Estimates for ideal, clean interfaces

ML-predicted r2SCAN+rVV10 predicts that I4/mcm Ta2Ni(110) on Fm-3m Al(111) has a work of separation per unit area of 5.17 J/m².

ML-predicted r2SCAN+rVV10 predicts that Pd3Te2(010) grown on MoO3(100) (remark: this method failed a lab check: work of separation) has a work of separation per unit area of 0.82 J/m².

ML-predicted r2SCAN+rVV10 gives Ta2N(10-10) grown on SrMg2Bi2(0001) (remark: this method failed a lab check: work of separation) a work of separation per unit area of 1.95 J/m².

ML-predicted r2SCAN+rVV10 gives Pm-3m VRh3(111) on C2/m TaTe2(20-1) a work of separation per unit area of 1.8 J/m².

ML-predicted r2SCAN+rVV10 gives HoS(100) grown on RbTbSe2(10-14) (remark: this method failed a lab check: work of separation) a work of separation per unit area of 0.66 J/m².

ML-predicted r2SCAN+rVV10 gives Ac2O3(0001) grown on MgV2O6(10-1) a work of separation per unit area of 1.52 J/m².

ML-predicted r2SCAN+rVV10 predicts that Hf(0001) grown on Pd(110) has a work of separation per unit area of 5.66 J/m².

ML-predicted r2SCAN+rVV10 gives Pnnm NiSb2(010) on C2/m As2Te3(001) (remark: this method failed a lab check: work of separation) a work of separation per unit area of 0.45 J/m².